Estimates, from a fitted model

# ML-estimated thermal conductivity λ [W m⁻¹ K⁻¹]; ML-estimated shear modulus [gigapascals]; ML-estimated bulk modulus [GPa]
Sr₀.₃₅Cd₀.₆₅F₂: 2.08 27 73
AlN₀.₀₇Sb₀.₉₃: 10.3 31 61
Cr₀.₅Lu₀.₅TlTe₂: 0.64 18 32.3
Sr8Sn3Ge: 0.65 16 28.4
RbNi2P2: 18.3 26 46.4
GdZn2Bi2: 2.61 23 48.8
Cd₂Sn: 37.8 16 45.9
Li₆FeP₂NO₈: 2.50 44 74
Na₀.₅Cs₀.₅HS: 1.05 8 14.8
CaBe₁₃: 55 100 100
cubic Si₂.₉₅Ge₀.₀₅N₃.₇₁O₀.₂₂ [Fd-3m]: 23.4 170 261
Sr2ZnP2: 2.09 31 52
orthorhombic Fe₇Si₃ [Pnma]: 13.7 100 187
Ga2Ge2Pb2O7: 2.02 32 68
LiTlBr₂: 0.458 8.0 18.3
Cu₀.₄₅Ag₀.₃₅Li₀.₁₅InTe₂: 1.27 16 35.4
Zn₀.₇₈₉₆Hg₀.₀₅₀₄Be₀.₀₄Mg₀.₁₂Se: 2.09 26 63
Tl(NiMg)₂: 40.0 32 77
Y₂Ni₁₂P₇: 4.03 77 177
Cd8Sn3Ge: 22.6 19 50
Cu₁₂P₄S₁₃: 0.98 18 52
Co₀.₀₂Sn₀.₉₈O₂: 68 100 213
Sr3Yb2Cl2O5: 2.77 41 76
NaMn2BiTe4: 1.01 18 33.2
SrTb₂Te₄: 1.13 21 41.7
Sr₂LaIrO₆: 1.85 43 136
Cs₀.₄Tl₁.₆AgF₃: 0.393 10 30.9
NdSeF: 2.82 49 94
TiGeIr: 4.58 80 204
AsHO2: 2.67 12 19.1
Cu₃SnP₇: 3.26 49 79
Ba(NaO)2: 3.49 35 58